Estimates for ideal, clean interfaces

We ran ML-estimated r²SCAN+rVV10 on the CuAl2-structured Ni2B (101)–K (110) interface (remark: this method has passed no lab check, and failed one on pairs that react) and found that its interfacial work of separation is 1.35 J/m2.

When P2_1/c Ba3P14 (010) covered by Pmc2_1 ScAlN2 (110) [wurtzite (10-10)] is calculated with ML-estimated r²SCAN+rVV10, the interfacial work of separation is 0.85 J/m2.

We ran ML-estimated r²SCAN+rVV10 on Fm-3m BaSe (100) covered by P4_2/mnm MgF2 (100) and found that its interfacial work of separation is 0.56 J/m2.

We ran ML-estimated r²SCAN+rVV10 on P-3m1 Ag2F(10-10) on Im-3m Fe(110) and found that its interfacial work of separation is 2.13 J/m2.

When I-42m Cu2CdGeTe4 (103) covered by Im-3m Fe (110) is calculated with ML-estimated r²SCAN+rVV10 (remark: this method failed a lab check: work of separation), the interfacial work of separation is 2.27 J/m2.

We ran ML-estimated r²SCAN+rVV10 on the Sc-terminated aluminium diboride-structured ScB2 (0001)–Ce (111) interface (remark: this method has passed no lab check, and failed one on pairs that react) and found that its interfacial work of separation is 2.23 J/m2.

When Pnma IrSi(011) on Pm-3m HoHg(111) is calculated with ML-estimated r²SCAN+rVV10, the interfacial work of separation is 3.05 J/m2.

We ran ML-estimated r²SCAN+rVV10 on Cc Cu2GeSe3 (010) covered by Fm-3m Co2MnGa (110) (remark: this method failed a lab check: work of separation) and found that its interfacial work of separation is 2.04 J/m2.

We ran ML-estimated r²SCAN+rVV10 on P6_3/mmc CuScO2 (11-20) covered by I4/mmm Sr2TiO4 (001) and found that its interfacial work of separation is 1.61 J/m2.

We ran ML-estimated r²SCAN+rVV10 on I4/mmm Y2BiO2(101) on R-3m KPrO2(10-14) (remark: this method failed a lab check: work of separation) and found that its interfacial work of separation is 0.84 J/m2.

We ran ML-estimated r²SCAN+rVV10 on Pm-3m TbZn (110) covered by R-3m B13C2 (01-12) and found that its interfacial work of separation is 3.5 J/m2.

We ran ML-estimated r²SCAN+rVV10 on R-3 MgPSe3 (0001) covered by P-3m1 Nd2O3 (0001) and found that its interfacial work of separation is 0.37 J/m2.

We ran ML-estimated r²SCAN+rVV10 on P4/mbm Nb3Si2(100) on I4/mmm Y2BiO2(101) and found that its interfacial work of separation is 1.96 J/m2.

When Pnma IrSi (101) covered by Pm-3m MgAu (100) is calculated with ML-estimated r²SCAN+rVV10, the interfacial work of separation is 2.74 J/m2.

We ran ML-estimated r²SCAN+rVV10 on P6/mmm LaGa2 (10-12) covered by Fm-3m Rh (110) and found that its interfacial work of separation is 3.98 J/m2.

We ran ML-estimated r²SCAN+rVV10 on Fm-3m K2S (111) covered by P-3m1 CaI2 (0001) and found that its interfacial work of separation is 0.14 J/m2.

We ran ML-estimated r²SCAN+rVV10 on Pm-3m TbHg (111) covered by Pm-3m ScPt (110) and found that its interfacial work of separation is 2.31 J/m2.

We ran ML-estimated r²SCAN+rVV10 on P6/mmm YbSi2 (10-11) covered by Fm-3m Ir (110) and found that its interfacial work of separation is 4.67 J/m2.

When P-62m Pd2Si(10-10) on F-43m BeS(110) is calculated with ML-estimated r²SCAN+rVV10 (remark: this method failed a lab check: work of separation), the interfacial work of separation is 0.76 J/m2.

We ran ML-estimated r²SCAN+rVV10 on Pm-3m TiTc (110) covered by Fm-3m Co2FeAl (100) and found that its interfacial work of separation is 4.56 J/m2.

When P4_2/mnm V8N (110) covered by Pm-3m SrTl (110) is calculated with ML-estimated r²SCAN+rVV10, the interfacial work of separation is 2.19 J/m2.

When R32 Ni3S2(10-11) on P4mm PbTiO3(100) is calculated with ML-estimated r²SCAN+rVV10 (remark: this method failed a lab check: work of separation), the interfacial work of separation is 1.2 J/m2.

We ran ML-estimated r²SCAN+rVV10 on Amm2 KNbO3(100) on Fdd2 Sr3P4(100) and found that its interfacial work of separation is 0.46 J/m2.

We ran ML-estimated r²SCAN+rVV10 on Fm-3m Ag (111) covered by Cmcm ZrSi2 (021) and found that its interfacial work of separation is 2.11 J/m2.